Crystal; Space group; Method; Remark; Minimum lattice thermal conductivity [W m⁻¹ K⁻¹]
Sr₂GeSe₂S₂; P2₁/m; ML-r2SCAN+rVV10; -; 0.524
Sr₂InCuSb₂; P-6m2; ML-r2SCAN+rVV10; probably metallic, and in good metals electrons carry most of the heat; 0.481